Estimates, from a fitted model

Columns: ML-estimated enthalpy of formation ΔH_f [eV/atom]; ML-estimated hardness [GPa]; ML-estimated melting temperature T_m [K]; ML-estimated modulus of elasticity [GPa]; ML-estimated atomic volume [Å³]
Cl2O3: 0.01 1.0 257 20.0 17.39
Sn3Co5: -0.08 6.6 1333 180 14.53
Y4Ge23Ni6: -0.40 4.9 1122 137 17.39
Cu<sub>0.92</sub>Ni<sub>2.07</sub>O<sub>3.8</sub>Si<sub>0.2</sub>: -1.27 7.8 1563 146 9.72
Nd<sub>7</sub>W<sub>3</sub>: 0.09 1.6 1348 60 27.6
GdCo0.85Ca0.15O2.968: -2.70 11 1980 227 10.94
TaPd<sub>4</sub>: -0.37 4.2 1804 227 14.90
Ta<sub>4</sub>TeO<sub>12</sub>: -2.70 8 1757 150 13.12